Estimates for ideal, clean interfaces

We ran ML-predicted r2SCAN+rVV10 on the cubic Ni3Ge(111)/D022 NbGa3(101) interface and found that its work of separation is 3.2 J/m². When the monoclinic MoO2(10-1)/orthorhombic CaAg(001) interface is calculated with ML-predicted r2SCAN+rVV10, the work of separation is 1.8 J/m². We ran ML-predicted r2SCAN+rVV10 on the orthorhombic AuSn4(010)/orthorhombic Pd2B(010) interface and found that its work of separation is 1.8 J/m². We ran ML-predicted r2SCAN+rVV10 on the NaTl-type LiGa(100)/cubic TbHg(111) interface and found that its work of separation is 1.9 J/m². We ran ML-predicted r2SCAN+rVV10 on the tetragonal Cu2S(101)/cubic Li2S(110) interface and found that its work of separation is 0.6 J/m². When the anti-ThCr2Si2-type La2BiO2(101)/trigonal CaZn2As2(0001) interface is calculated with ML-predicted r2SCAN+rVV10 (remark: this method failed a lab check: work of separation), the work of separation is 0.9 J/m². When the cubic BaSnO3(110)/orthorhombic Pb2OClF(010) interface is calculated with ML-predicted r2SCAN+rVV10, the work of separation is 1 J/m². When the tetragonal Ta5Si3(101)/monoclinic Ta6S(001) interface is calculated with ML-predicted r2SCAN+rVV10, the work of separation is 4.8 J/m².